Estimated by a model fitted to DFT

P63/mmc Pt2Si3(0001) on P-3m1 Hf2N2S(0001) was studied in estimated r²SCAN+rVV10 (remark: this method failed a lab check: work of separation), where its work per unit area to separate the interface into two free surfaces equals 1.31 J/m^2.

Within estimated r²SCAN+rVV10, SrTl(110) on a Nb3Pt(110) substrate is found to have a work per unit area to separate the interface into two free surfaces of 2.54 J/m^2.

P-6m2 TaN(10-10) on I41/amd HfSiO4(110) was studied in estimated r²SCAN+rVV10 (remark: this method failed a lab check: work of separation), where its work per unit area to separate the interface into two free surfaces equals 1 J/m^2.

Within estimated r²SCAN+rVV10, PrPt2(110) on a VRh3(110) substrate is found to have a work per unit area to separate the interface into two free surfaces of 4.38 J/m^2.

Within estimated r²SCAN+rVV10, I4/mmm TiAl3(001) on Pnma NdGaO3(001) (remark: this method failed a lab check: work of separation) is found to have a work per unit area to separate the interface into two free surfaces of 2.22 J/m^2.

IrAs3(110) on a CuAlTe2(110) substrate was studied in estimated r²SCAN+rVV10, where its work per unit area to separate the interface into two free surfaces equals 1.4 J/m^2.

Within estimated r²SCAN+rVV10, Zr3O(0001) on an InGaN2(010) [wurtzite (10-10)] substrate (remark: this method failed a lab check: work of separation) is found to have a work per unit area to separate the interface into two free surfaces of 3.84 J/m^2.

FeAl3Si2(100) on a TaRu(101) substrate was studied in estimated r²SCAN+rVV10, where its work per unit area to separate the interface into two free surfaces equals 3.89 J/m^2.

LiPd(10-10) on a Rh(100) substrate was studied in estimated r²SCAN+rVV10, where its work per unit area to separate the interface into two free surfaces equals 3.99 J/m^2.

NiMnSb(111) on a ZrMo2(111) substrate was studied in estimated r²SCAN+rVV10, where its work per unit area to separate the interface into two free surfaces equals 4.04 J/m^2.

V(110) on a Gd3NbO7(010) substrate was studied in estimated r²SCAN+rVV10 (remark: this method failed a lab check: work of separation), where its work per unit area to separate the interface into two free surfaces equals 1.63 J/m^2.

Ti2GaN(0001) on an InS(010) substrate was studied in estimated r²SCAN+rVV10 (remark: this method failed a lab check: work of separation), where its work per unit area to separate the interface into two free surfaces equals 3.73 J/m^2.